Within ML-r²SCAN+rVV10, amorphous Zr57Mo43 oxynitride with 58% N (remark: a learned potential made the glass) is found to have a formation energy E_f of -2.0 eV per atom.

amorphous SiMgOxNy (Si:Mg = 80:20, O:N = 32:68) was studied in ML-r²SCAN+rVV10 (remark: a learned potential made the glass), where its formation energy E_f equals -1.7 eV per atom.

amorphous H₃₄O₈Si₅₈ (ρ = 2.295 g/cm³) was studied in ML-r²SCAN+rVV10 (remark: a learned potential made the glass), where its formation energy E_f equals -0.1 eV per atom.

Within ML-r²SCAN+rVV10, amorphous Ta90La10 oxide (remark: a learned potential made the glass) is found to have a formation energy E_f of -3.1 eV per atom.

Within ML-r²SCAN+rVV10, amorphous Al₀.₅₈Zr₀.₄₂O₁.₇₁ (remark: a learned potential made the glass) is found to have a formation energy E_f of -3.4 eV per atom.

amorphous As₄₄Ge₈S₁₈Te₃₀ was studied in ML-r²SCAN+rVV10 (remark: a learned potential made the glass), where its formation energy E_f equals 0.0 eV per atom.

non-crystalline Pb-Ge-O (cation ratio Pb:Ge = 54:46) was studied in ML-r²SCAN+rVV10 (remark: a learned potential made the glass), where its formation energy E_f equals -1.6 eV per atom.

amorphous Al₀.₉₁Y₀.₀₅Hf₀.₀₄O₁.₅₂ was studied in ML-r²SCAN+rVV10 (remark: a learned potential made the glass), where its formation energy E_f equals -3.3 eV per atom.